Compound	Space group	Case	Method	Remark	Result
SrGeTeO6	P312, trigonal	strontium-site europium	ML-HSE06 hybrid DFT	further charges may be stable	transition level above valence band (+1/0) 2.80 eV
VMnIrZn(311) surface	F-43m, cubic	-	ML-r2SCAN meta-GGA	-	surface energy 2.08 J/m2
YIr3B(011) surface	P-1, triclinic	-	ML-r2SCAN+rVV10	-	work function 4.23 eV
LiSr2Ge3O8(OH)	P-1, triclinic	(001) face	ML-r2SCAN meta-GGA	-	ionization energy 6.44 eV